Machine-learning estimates, not calculations

cubic BN, Si at a B site beside C at a B site by ML-predicted HSE06 => energy released by the reaction C_B(+1) + Si_B(+1) → C_B–Si_B(+2) -0.78 eV
alpha-Al2O3, I occupying one O site paired with Si at a site normally held by Al at nearest-neighbour distance by ML-predicted HSE06 => complex binding energy for total charge -4 1.7 eV
monoclinic HfO2, Ca on Hf's site next to interstitial N by surrogate HSE06 => binding energy of the pair in charge state -3 -0.15 eV
diamond cubic Si, complex of an extra, interstitial chlorine atom and a hydrogen interstitial by ML-HSE06 => binding energy for Cl_i(+1) + H_i(-1) → Cl_i–H_i(0) 1.72 eV
3C-SiC in F-43m, Be on Si's site next to O on C's site by estimated HSE06 => pair binding energy for a Fermi level at the valence band's top 1.84 eV
HfZrO4 in Pc, Li atom at an interstitial site beside Ti at a Hf site, an ordered alloy by ML-predicted HSE06 => equilibrium binding energy at the host's own trapped hole's level 0.21 eV
fluorite CeO2, Na occupying one Ce site and a single F interstitial on neighbouring sites by ML-predicted HSE06 => binding energy (positive if they attract) (Na_Ce(-3) + F_i(-1) → Na_Ce–F_i(-4)) 0.19 eV
zinc-blende GaSb, complex of lutetium in place of one gallium atom and rhenium replacing a gallium atom by ML-estimated HSE06 => fixed-charge binding energy for Lu_Ga(0) + Re_Ga(-1) → Lu_Ga–Re_Ga(-1) 0.12 eV
monoclinic ZrO2 in P21/c, one O atom in an interstitial position with an extra N atom between lattice sites as its nearest neighbour by ML-predicted HSE06 => binding energy for N_i(0) + O_i(0) → N_i–O_i(0) 1.22 eV
beta-Ga2O3 in C2/m, nearest-neighbor pair of Be on the Ga site and B at a Ga site by ML-estimated HSE06 => binding energy of the +2 complex 0.25 eV
w-AlN, nearest-neighbour pair of the Li interstitial and the Be-on-Al substitution by estimated HSE06 => energy released by the reaction Be_Al(-1) + Li_i(+1) → Be_Al–Li_i(0) 1.19 eV
c-In2O3, one Y atom in place of a host In atom with the Se_O substitutional defect as its nearest neighbour by ML-estimated HSE06 => pair binding energy at total charge 0 -0.17 eV
wurtzite GaN in P63mc, interstitial Li beside substitutional Ga on the N sublattice by ML-predicted HSE06 => neutral binding energy 1.59 eV
anatase TiO2, B replacing a Ti atom next to a Na atom at an interstitial site by ML-HSE06 => binding energy (positive if they attract) (between neutral defects) 3.41 eV
zinc-blende CdTe, Li_Cd substitution next to a missing tellurium atom by estimated HSE06 => binding energy (positive if they attract) (between neutral defects) 1.5 eV
diamond, As substituting for C and Ni at an interstitial site side by side by ML-predicted HSE06 => binding energy (attraction positive) for As_C(+1) + Ni_i(0) → As_C–Ni_i(+1) 0.18 eV
alpha-quartz SiO2 in P3221, Nb_Si-Zr_Si complex by ML-estimated HSE06 => binding energy when E_F lies at the valence band's top 0.13 eV
zinc-blende GaAs in F-43m, Sn on Ga's site next to interstitial F by ML-predicted HSE06 => energy gain upon Sn_Ga(+1) + F_i(-1) → Sn_Ga–F_i(0) 0.4 eV
diamond-cubic Ge, In on Ge's site next to Te on Ge's site by estimated HSE06 => equilibrium binding energy at the valence band's top 0.89 eV
2H-WS2, single Cl atom replacing S next to the Cr_i defect by estimated HSE06 => stabilization energy of the pair in Cl_S(0) + Cr_i(0) → Cl_S–Cr_i(0) 0.48 eV
hafnon, HfSiO4, complex of Be replacing a Si atom and a P atom occupying a Si site by ML-HSE06 => fixed-charge binding energy for Be_Si(-2) + P_Si(+1) → Be_Si–P_Si(-1) 0.63 eV
β-Si3N4, La on Si's site next to Li on Si's site by surrogate HSE06 => neutral binding energy 2.21 eV
zinc-blende ZnTe, 1NN complex of Na at an interstitial site with Mg substituting for Zn by estimated HSE06 => binding energy (positive if they attract) (Mg_Zn(0) + Na_i(+1) → Mg_Zn–Na_i(+1)) 0.08 eV
wurtzite ZnO, one Fe atom in an interstitial position as a nearest neighbour of one Si atom in place of a host Zn atom by ML-predicted HSE06 => fixed-charge binding energy for Si_Zn(+2) + Fe_i(0) → Si_Zn–Fe_i(+2) -0.15 eV